Estimates, from a fitted model

What's the ML-estimated direct gap of GeS0.8Se0.2? It's 1.45 eV.
What's the ML-estimated direct gap of Sr2BO3Cl? It's 6.34 eV.